Neural-network predictions for possibly hypothetical materials (not first-principles results):

[ML-DFT-r2SCAN] trigonal In₂MgZn₂ (P-3m1, #164): plasma frequency = 7.32 eV
[ML-r2SCAN+rVV10] 4H SiC(10-10)/NaCl(100) [Fm-3m] interface (remark: this method failed a lab check): work of separation = 0.47 J/m²
[ML-RPBE] orthorhombic GaLa₃Mg₂(001) (Cmmm, #65): adsorption energy of H by RPBE = -0.68 eV
[ML-r2SCAN with hybrid band edges] Sc₂Zr₂O₇–1L MoSe₂ interface (remark: a learned potential made the glass; this method failed a lab check): electron barrier = 1.91 eV
[ML-r2SCAN+rVV10] U(As2S6)2 (P-6), (11-20) surface, from the bulk band edges: ionization potential = 5.94 eV
[ML-r2SCAN with HSE06 band edges] ScRh on Si(110) (remark: this method failed a lab check): electron barrier = 0.36 eV
[ML-r2SCAN+rVV10] orthorhombic AgNaNpS₃ (Cmcm, #63) (remark: without LO-TO splitting): highest zone-center phonon = 302 cm-1
[ML-DFT-r2SCAN] Li4Sc3Zr7Ir8Cu3Cd6Sb4 (Cm) (remark: without LO-TO splitting): highest zone-center phonon = 357 cm-1